Surrogate-model predictions

cubic TaC(100) on top of NaCl-type InTe(100) by ML-estimated r²SCAN+rVV10 -> interface separation energy 1.26 J m⁻²
Pnma PdGe(111) on Im-3m Ta(100) by ML-estimated r²SCAN+rVV10 -> interface separation energy 4.03 J m⁻²
TiSi2(001) (Fddd) on top of tetragonal ZnGeAs2(110) by ML-estimated r²SCAN+rVV10 (remark: this method failed a lab check: work of separation) -> interface separation energy 1.51 J m⁻²
marcasite-type NiSb2(101) on top of cubic TiC(100) by ML-estimated r²SCAN+rVV10 -> interface separation energy 1.09 J m⁻²